These calculated values have been blurred a little, so none is exact

approximate HSE06 run on monoclinic HfO2 (P21/c), Lu on Hf's site next to interstitial Li finished: binding energy (positive if they attract) (Lu_Hf(-1) + Li_i(+1) → Lu_Hf–Li_i(0)) = 0.37 eV
approximate HSE06 run on alpha-Al₂O₃, N_{O}-V_{O} pair finished: binding energy (positive if they attract) (N_O(-1) + v_O(+2) → N_O–v_O(+1)) = 1.73 eV
approximate HSE06 run on diamond cubic Si, Se_{Si}-Nᵢ pair finished: binding energy (positive if they attract) (Fermi level at mid-gap) = 1.91 eV
approximate HSE06 run on wurtzite GaN, Sc_{Ga}-Si_{Ga} pair finished: binding energy (positive if they attract) (Fermi level at the valence band's top) = 0.19 eV